Properties predicted by machine learning for possibly hypothetical materials (not first-principles results):

We ran ML-r²SCAN+rVV10 on a-Se0.63Ge0.2As0.17 (remark: a learned potential made the glass) and found that its elastic modulus (E) is 14 GPa.
We ran ML-DFT (r2SCAN) on GdPaO4 (P4/mmm) and found that its estimated E_gap is 2.7 eV.
We ran ML-r²SCAN+rVV10 on a-B0.59In0.22Se0.19 (remark: a learned potential made the glass) and found that its ρ is 5.1 g/cm^3.
We ran ML-r²SCAN+rVV10 with HSE06 band edges on the tetragonal TiAl3 (112)/zinc-blende AlSb (100) contact (remark: this method failed a lab check) and found that its ΦBn is 1.1 eV.
When Sc on In's site in InAlSb2 (P-4m2) is calculated with ML-DD-RSH-CAM (remark: further charges may be stable), the trap level Et − Ev (-/0) is 1.3 eV.
We ran ML-DFT (r2SCAN) on the (10-11) surface of CaZn2As2 (P-3m1) (from the bulk band edges) and found that its ionization energy is 3.9 eV.
We ran ML-DFT (r2SCAN) on crystalline V3HfC4 on amorphous ZrO2 (remark: a learned potential made the glass) and found that its ideal work of separation with unrelaxed surfaces is 1.7 J m⁻².
We ran ML-r²SCAN with HSE06 band edges on Mg on Ga's site in Sr2ScGaO5 (Ima2) (in the growth that favours it most) (remark: further charges may be stable) and found that its formation energy (EF = Eg/2) is -0.4 eV.